Machine-learned estimates follow: all values approximate what the named method would give, and none is a calculation or measurement. Some random noise has been added.

Checked the ML-predicted r²SCAN+rVV10 relaxed work of separation (impurity left on the energetically preferred surface) for TiC (110) (rock salt structure) coated with Ba (110), with Cl at a dose of 1.9e14 cm^-2 at the boundary (remark: this method has passed no lab check, and failed one on pairs that react) and got 2.26 J m-2.
Using ML-predicted r²SCAN+rVV10, we find that the interfacial work of separation (both surfaces relaxed, impurity retained by the one that binds it more strongly) for CuZn (110) on Ni$_2$Si (210) (Co2Si structure) with a sheet density of 5.6e14 B atoms per cm² where the two meet (remark: this method has passed no lab check, and failed one on pairs that react) is 3.1 J m-2.
Turning to an interface holding 11.8 Cl atoms per square nanometre between Ru (0001) and B-ended HfB$_2$ (0001) (aluminium diboride structure) (remark: this method has passed no lab check, and failed one on pairs that react), the ML-predicted r²SCAN+rVV10 interfacial work of separation (both surfaces relaxed, impurity retained by the one that binds it more strongly) amounts to 1.2 J m-2.
The ML-predicted r²SCAN+rVV10 result for the work of separation of the W (110)/CaZrO$_3$ (001) (orthorhombic perovskite structure) boundary decorated with 1/4 ML of O (remark: this method failed a lab check: a work of adhesion's change between two substrates) is 2.08 J m-2.
The predicted interfacial work of separation (both surfaces relaxed, impurity retained by the one that binds it more strongly) for the interface between W (110) and Pd$_2$Si (0001) (Fe2P structure) containing S impurities at 1.1e15 cm⁻² (remark: not checked against measurements), using ML-predicted DFT (r2SCAN), is 0.6 J m-2.
In ML-predicted DFT (r2SCAN), the relaxed adhesion energy (work per area to split the interface, minimized over which surface keeps the impurity) associated with Ta-ended Ta$_2$N (0001) (ε-Fe2N structure) coated with Sn (100), with an amount of H equivalent to 2/3 ML at the boundary (remark: not checked against measurements) is 1.83 J m-2.
The work of separation (relaxed separated slabs minus the joined interface, per unit area, with the impurity on its preferred side) for the Ca (001)/WC-ended W$_2$C (110) (ζ-Fe2N structure) junction incorporating 3.3e14 S atoms per square centimetre (remark: not checked against measurements), according to ML-predicted DFT (r2SCAN), is about 2.40 J m-2.
For the Au (111)/WO$_3$ (001) (monoclinic tungsten trioxide structure) interface with 3.7 atoms of Mn per square nanometre (remark: not checked against measurements), ML-predicted DFT (r2SCAN) gives the relaxed work of separation (impurity left on the energetically preferred surface) as 0.48 J m-2.
Note on the Sn (100)/Si-ended Ti$_3$SiC$_2$ (0001) (312 MAX structure) junction incorporating 7.2e14 Zr atoms per square centimetre (remark: not checked against measurements): relaxed interfacial work of separation with ML-predicted DFT (r2SCAN) is 2.13 J m-2.
System: TiSi$_2$ (001) (C49 structure) covered first with an amount of H equivalent to 1/2 ML and then with TiN (001) (remark: this method has passed no lab check, and failed one on pairs that react); functional: ML-predicted r²SCAN+rVV10; relaxed work of separation: about 0.8 J m-2.
ML-predicted DFT (r2SCAN) predicts the separation energy per unit area (after relaxation, impurity kept on the side that minimizes the energy) for the V (110)/V-ended V$_2$AlC (0001) (211 MAX structure) boundary decorated with 5.2 atoms/nm² of O (remark: not checked against measurements) to be 4.28 J m-2.
